BeCd₃O₁₉Y₁₂ in Pmm2, orthorhombic, at 300 K by ML-r2SCAN -> lattice thermal conductivity (c) 3.2 W/(m K)
Co₄O₈Ti in Pm, monoclinic, at 300 K by ML-r2SCAN -> lattice thermal conductivity (c) 26 W/(m K)